Approximate values from a learned model for known or invented materials:

Zn₄(SH)S₃Cl (Pmn2₁, orthorhombic) was studied in ML-HSE06+D3, where its estimated band gap equals 3.69 eV.